Estimated by a model fitted to DFT

Calculations on lanthanum-site rhenium paired with lanthanum-site calcium (ReLa–CaLa) in rhombohedral perovskite LaAlO₃ with ML-HSE06 (remark: shallow levels aren't counted) yield a (1+/0) charge transition level above the VBM of 2.65 eV.